## monoclinic AuTlSi2 (C2/m)
ML-r2SCAN results
density of states at the Fermi energy including spin-orbit interaction: 0.232 per eV per atom

## tetragonal K6Ba3Zn2Rh4 (P4/mmm)
ML-r2SCAN results
bandgap calculated with spin–orbit coupling (SOC): 0.01 eV

## triclinic RuGe4P4 (P1)
ML-r2SCAN results
maximum thickness-shear electromechanical coupling coefficient k²: 0.2 %

## monoclinic CsAg2AuS2 (C2/m)
ML-HSE06 results
estimated smallest direct gap: 2.96 eV

## orthorhombic BaGaCo2Sn6Rh2 (Pnma)
ML-r2SCAN results
electronic DOS at the Fermi energy: 0.333 per eV per atom

## rhombohedral LaHf3V3Zn12Ga6 (R3m)
ML-r2SCAN results
interband contribution to ε_2 at 3 eV: 19.0

## Ba2Ag6Zn (P-3m1)
ML-r2SCAN results
interband contribution to ε_2 at 0.75 eV: 45.6

## cubic Ba2AlRuO6 (Fm-3m)
ML-r2SCAN results
phonon contribution to the static permittivity: 21.5